Output of a DFT surrogate for materials that may not exist (not calculations):

Si0.45B0.39Ta0.16Ox glass by ML-r2SCAN+rVV10 (remark: a learned potential made the glass) => mean number of nearest neighbours around a cation 3.8
amorphous Al78Ga22 oxide by ML-r2SCAN+rVV10 (remark: a learned potential made the glass) => mean number of nearest neighbours around a cation 4.6
amorphous Al73Te27 oxide by ML-r2SCAN+rVV10 (remark: a learned potential made the glass) => mean number of nearest neighbours around a cation 4.5
amorphous Si83In17 oxide by ML-r2SCAN+rVV10 (remark: a learned potential made the glass) => mean number of nearest neighbours around a cation 4.1